Compound & Symmetry & Functional & Spectral position of the reflectivity minimum [nm] \\
\hline
Sc4Ni3Sb8 & I-42m & ML-r2SCAN+rVV10 & 478 \\